These calculated values have been blurred a little, so none is exact

alpha-quartz SiO2 (P3221), complex of substitutional Zr on the Si site and a single Hf atom replacing Si at nearest-neighbour separation by approximate HSE06 -> stabilization energy of the pair in Hf_Si(0) + Zr_Si(0) → Hf_Si–Zr_Si(0) 0.15 eV